Surrogate-model predictions

alpha-Al2O3 (R-3c), tin on the aluminum site complexed with a hydrogen interstitial defect | surrogate DFT-HSE06 (remark: shallow levels aren't counted) | double acceptor level (1-/2-) above E_v: 6.6 eV
cubic GaAs, yttrium on the gallium site complexed with a gallium vacancy | surrogate DFT-HSE06 (remark: shallow levels aren't counted) | acceptor level (0/1-) above E_v: 0.24 eV
rutile SnO2, hafnium on the tin site complexed with a vanadium interstitial defect | ML-DFT-HSE06 (remark: shallow levels aren't counted) | triple donor level (3+/2+) above E_v: 2 eV
2H-WSe2 (P6_3/mmc), manganese on the tungsten site complexed with sulfur on the selenium site | ML-DFT-HSE06 (remark: shallow levels aren't counted) | acceptor level (0/1-) above E_v: 1 eV
beta-SiC, bismuth on the silicon site complexed with a potassium interstitial defect | estimated DFT-HSE06 (remark: shallow levels aren't counted) | transition level (2+/0) above E_v: 2.15 eV
hexagonal La2O3, calcium on the lanthanum site complexed with gallium on the lanthanum site | ML-predicted DFT-HSE06 (remark: shallow levels aren't counted) | donor level (1+/0) above E_v: 0.68 eV
beta-Ga2O3 (C2/m), manganese interstitial defect complexed with an oxygen interstitial | ML-DFT-HSE06 (remark: shallow levels aren't counted) | donor level (1+/0) above E_v: 2.86 eV
monoclinic HfO2 (P2_1/c), titanium on the hafnium site complexed with tungsten on the hafnium site | ML-predicted DFT-HSE06 (remark: shallow levels aren't counted) | double acceptor level (1-/2-) above E_v: 5.08 eV
beta-Si3N4, lanthanum on the silicon site complexed with a hydrogen interstitial defect | ML-DFT-HSE06 (remark: shallow levels aren't counted) | transition level (0/2-) above E_v: 4.23 eV
diamond cubic Si, substitutional beryllium complexed with substitutional indium | ML-estimated DFT-HSE06 (remark: shallow levels aren't counted) | double acceptor level (1-/2-) above E_v: 0.58 eV
cubic BN, selenium on the nitrogen site complexed with a beryllium interstitial defect | ML-DFT-HSE06 (remark: shallow levels aren't counted) | transition level (3+/1+) above E_v: 2.9 eV
2H-AlN, chlorine on the nitrogen site complexed with tin on the aluminum site | ML-DFT-HSE06 (remark: shallow levels aren't counted) | acceptor level (0/1-) above E_v: 5.12 eV
cubic Y2O3 (Ia-3), N on O's site next to P on Y's site | ML-predicted DFT-HSE06 (remark: shallow levels aren't counted) | transition level (6+/5+) above E_v: 0.48 eV
InGaZnO4 (P2/m), Re on Ga's site next to Zn on Ga's site, an ordered alloy | ML-estimated DFT-HSE06 (remark: shallow levels aren't counted) | donor level (1+/0) above E_v: 2.63 eV
ZrSiO4 (I41/amd), C on Zr's site next to Na on Si's site | surrogate DFT-HSE06 (remark: shallow levels aren't counted) | transition level (3-/5-) above E_v: 5.79 eV
wurtzite GaN (P6_3mc), manganese on the gallium site complexed with manganese on the gallium site | ML-DFT-HSE06 (remark: shallow levels aren't counted) | donor level (1+/0) above E_v: 0.85 eV
α-quartz SiO2 (P3221), Ca on Si's site next to a vacancy of Si | estimated DFT-HSE06 (remark: shallow levels aren't counted) | triple acceptor level (2-/3-) above E_v: 5.55 eV
monoclinic ZrO2 (P21/c), As on Zr's site next to Sc on Zr's site | ML-estimated DFT-HSE06 (remark: shallow levels aren't counted) | donor level (1+/0) above E_v: 0.55 eV
wurtzite ZnO (P63mc), C on Zn's site next to N on O's site | surrogate DFT-HSE06 (remark: shallow levels aren't counted) | transition level (4+/1+) above E_v: 0.25 eV
quartz-type GeO2, zirconium on the germanium site complexed with an iron interstitial defect | ML-predicted DFT-HSE06 (remark: shallow levels aren't counted) | donor level (1+/0) above E_v: 3.73 eV
2H-MoS2 (P6_3/mmc), germanium on the molybdenum site complexed with tantalum on the molybdenum site | ML-DFT-HSE06 (remark: shallow levels aren't counted) | double acceptor level (1-/2-) above E_v: 0.68 eV
bixbyite In2O3 (Ia-3), Be on In's site next to interstitial O | ML-DFT-HSE06 (remark: shallow levels aren't counted) | acceptor level (0/1-) above E_v: 1.77 eV
tungstenite (WS2) (P6_3/mmc), phosphorus on the sulfur site complexed with titanium on the tungsten site | estimated DFT-HSE06 (remark: shallow levels aren't counted) | triple acceptor level (2-/3-) above E_v: 1.47 eV
B3 AlAs, beryllium on the aluminum site complexed with tantalum on the aluminum site | ML-DFT-HSE06 (remark: shallow levels aren't counted) | donor level (1+/0) above E_v: 1.21 eV